A fitted model's guesses for known or invented materials (not calculations).

Calculations on Sr3Ge6O9N4 (Pm) with ML-r²SCAN (remark: without LO-TO splitting) yield a highest-frequency Γ mode without LO–TO splitting of 941 1/cm.

With ML-r²SCAN, we obtain for Sc3RuSi3 (C2/m) a formation energy of -0.9 eV per atom.

Calculations on amorphous tantalum tellurium oxide (Ta0.61Te0.39O2.305) with ML-r2SCAN+rVV10 (remark: a learned potential made the glass) yield a mass per unit volume of 6.7 g/cm^3.

With ML-r2SCAN with HSE06's shift, we obtain for amorphous aluminum boron silicon oxide (Al0.53B0.36Si0.11O1.555) (remark: a learned potential made the glass; this method failed a lab check) an estimated Tauc gap of 6.6 eV.

Calculations on La4Sm2Zr3O15 (P-1) with ML-HSE06 yield a high-frequency dielectric constant ε_∞ of 4.1.

With ML-r2SCAN with HSE06's shift, we obtain for amorphous Si27.5Ca7.9Y2.3O54.2N8.1 (remark: a learned potential made the glass; this method failed a lab check) an estimated Tauc gap of 5.8 eV.

With ML-r2SCAN+rVV10, we obtain for Re10H9La2N3O8 (P-1) a hole mass of 6 mₑ.

With ML-r2SCAN with HSE06 band edges, we obtain for Si_P in Ca1 In2 P2 (P6_3/mmc, hexagonal) (remark: further charges may be stable) a trap level E_t − E_v (1-/0) of 0.0 eV.